About these data: all values are estimated by a machine-learned model of the named method and are neither calculated nor measured. Some random noise has been added.

Applied to the Os(0001)/tetragonal zirconia-type ZrO2(101) boundary decorated with an amount of Si equivalent to 0.71 ML (remark: not checked against measurements), ML-estimated r2SCAN gives the impurity-modified work of separation as 1.5 J/m2.
Question: For the Ta(110)/ZrO2-ended BaZrO3(001) (cubic perovskite structure) junction incorporating N at 2.8 atoms per nm² (remark: not checked against measurements), what is the work of adhesion (energy per area to part the interface into relaxed surfaces, leaving the impurity where the energy is lower) in ML-estimated r2SCAN? Answer: 1.4 J/m².
Evaluating the relaxed adhesion energy (work per area to split the interface, minimized over which surface keeps the impurity) for the Sb(0001)/Sc2O3(110) (bixbyite structure) junction incorporating N at a coverage of 3/4 ML (remark: not checked against measurements) with ML-estimated r2SCAN gives about 0.13 J/m2.
Checked the ML-estimated r2SCAN+rVV10 relaxed work of adhesion for the Au(001)/V-ended aluminium diboride-type VB2(0001) interface after the addition of 1.00 ML of N (remark: this method has passed no lab check, and failed one on pairs that react) and got 1.4 J/m².
The ML-estimated r2SCAN+rVV10 data give the relaxed separation work (lower of the values for leaving the impurity on the film or on the substrate) for the interface between Cr(110) and Ta2C(01-12) (anti-CdI2 structure) containing 5.9 atoms/nm² of S (remark: this method has passed no lab check, and failed one on pairs that react) as 1.7 J/m².
ML-estimated r2SCAN | a film of Zn(0001) on CrB-type NbB(111) with an amount of S equivalent to 0.43 ML at the interface (remark: not checked against measurements) | film-substrate work of separation (including relaxation, with the impurity remaining on the surface where it is more stable) | 0.5 J/m2
Going by ML-estimated r2SCAN+rVV10, the relaxed separation work (lower of the values for leaving the impurity on the film or on the substrate) for Ta(110)/Al2O3(11-20) (corundum structure) with a sheet density of 2.8e14 C atoms per cm² between film and substrate (remark: this method failed a lab check: a work of adhesion's change between two substrates) should be 2.3 J/m².
For reference, the ML-estimated r2SCAN relaxed work of separation (cost per unit area of detaching the film, with the impurity on the more favourable face) for Ni(001) deposited over 11.6 atoms of C per square nanometre on β-gallia-type Ga2O3(010) (remark: not checked against measurements) is 1.0 J/m2.
Next is an overlayer of NiAl(110) on rhombohedral oxyfluoride-type YOF(0001) with S at a dose of 1.0e15 cm^-2 at the buried interface (remark: not checked against measurements), where ML-estimated r2SCAN puts the relaxed adhesion energy (work per area to split the interface, minimized over which surface keeps the impurity) at 0.02 J/m².
For the relaxed film-substrate work of separation of the interface between La(001) and B-ended aluminium diboride-type TiB2(0001) containing B impurities at 7.4e14 cm⁻² (remark: this method has passed no lab check, and failed one on pairs that react), ML-estimated r2SCAN+rVV10 yields 3.71 J/m².
In the case of a layer of Tl(0001) on a substrate of MoSi2(001) (molybdenum disilicide structure) with a sheet density of 5.9e14 H atoms per cm² sandwiched between them (remark: not checked against measurements), the relaxed separation energy per unit area from ML-estimated r2SCAN is about 0.7 J/m2.
